Q: What does ML-r2SCAN+U give for the (111) surface plane of Mn$_3$Ta(PO$_4$)$_4$ [P1] (from the bulk band edges)?
A: The electron affinity is 5.87 eV.

Q: What does ML-HSE06 hybrid DFT give for the (100) surface of ScCrTaO6 [P42nm] (from the bulk band edges)?
A: The electron affinity is 6.29 eV.

Task: estimate the ML-HSE06 hybrid DFT result for the (101) surface plane of LiAlH$_4$ [I4$_1$/a] (from the bulk band edges).
Answer: electron affinity 1.86 eV

Task: estimate the ML-HSE06 hybrid DFT result for the (10-1) surface of KErGeS4 [P21] (from the bulk band edges) (remark: 4f levels left out).
Answer: electron affinity 2.60 eV

Task: estimate the ML-r2SCAN meta-GGA result for the (01-12) surface plane of BaNb$_2$O$_3$(AsO$_4$)$_2$ [R-3c] (from the bulk band edges).
Answer: electron affinity 5.41 eV

Task: estimate the ML-HSE06 hybrid DFT result for the (100) surface of InN [F-43m] (from the bulk band edges).
Answer: electron affinity 4.79 eV

Q: What does ML-r2SCAN meta-GGA give for the (010) surface plane of NaCaNbO$_4$ [Pnma] (from the bulk band edges)?
A: The electron affinity is 1.51 eV.

Q: What does ML-r2SCAN meta-GGA give for the (102) surface of MgZn3S4 [I-42m] (from the bulk band edges)?
A: The electron affinity is 3.44 eV.

Task: estimate the ML-r2SCAN+U result for the (10-1) surface plane of NbVO$_4$ [P2$_1$/c] (from the bulk band edges).
Answer: electron affinity 5.15 eV

Q: What does ML-r2SCAN+rVV10 give for the (010) surface plane of MgBe$_4$S$_5$ [Cm] (from the bulk band edges)?
A: The electron affinity is 2.79 eV.

Task: estimate the ML-r2SCAN+rVV10 result for the (20-1) surface plane of Cu$_2$In$_2$Se$_3$S [C2] (from the bulk band edges).
Answer: electron affinity 5.10 eV

Task: estimate the ML-HSE06 hybrid DFT result for the (010) surface plane of Ag$_3$NbSe$_2$O$_2$ [Cmm2] (from the bulk band edges).
Answer: electron affinity 3.96 eV

Q: What does ML-HSE06 hybrid DFT give for the (001) surface plane of NaLiCe$_2$Cu$_2$Se$_3$S$_3$ [I4] (from the bulk band edges)?
A: The electron affinity is 3.67 eV.

Q: What does ML-r2SCAN+U give for the (101) surface plane of Mg$_2$NiO$_3$ [Immm] (from the bulk band edges)?
A: The electron affinity is 0.88 eV.

Task: estimate the ML-HSE06 hybrid DFT result for the (001) surface plane of Ba$_3$YScFeO$_8$ [P-1] (from the bulk band edges).
Answer: electron affinity 2.68 eV

Q: What does ML-HSE06 hybrid DFT give for the (111) surface plane of RaZrMn$_2$Cu$_2$O$_9$ [P2$_1$/c] (from the bulk band edges)?
A: The electron affinity is 4.16 eV.

Task: estimate the ML-HSE06 hybrid DFT result for the (001) surface plane of GaAs$_3$S$_6$ [P2$_1$2$_1$2$_1$] (from the bulk band edges).
Answer: electron affinity 3.99 eV

Q: What does ML-r2SCAN meta-GGA give for the (110) surface plane of ScCu$_2$O$_4$ [I4$_1$/a] (from the bulk band edges)?
A: The electron affinity is 5.70 eV.

Task: estimate the ML-r2SCAN+rVV10 result for the (010) surface plane of Al$_2$Te$_3$ [Immm] (from the bulk band edges).
Answer: electron affinity 4.29 eV

Task: estimate the ML-r2SCAN meta-GGA result for the (100) surface plane of tetragonal double perovskite Sr$_2$GaSbO$_6$ (from the bulk band edges).
Answer: electron affinity 4.88 eV

Q: What does ML-HSE06 hybrid DFT give for the (001) surface plane of HfSiO$_4$ [P2$_1$] (from the bulk band edges)?
A: The electron affinity is 2.67 eV.

Q: What does ML-r2SCAN+U give for the (01-12) surface plane of CoZrF$_6$ [R-3m] (from the bulk band edges)?
A: The electron affinity is 4.10 eV.

Task: estimate the ML-HSE06 hybrid DFT result for the (010) surface plane of CsNaTiO$_3$ [C2/c] (from the bulk band edges).
Answer: electron affinity -0.84 eV

Task: estimate the ML-HSE06 hybrid DFT result for the (110) surface plane of GaAl$_4$N$_5$ [Imm2] (from the bulk band edges).
Answer: electron affinity 1.81 eV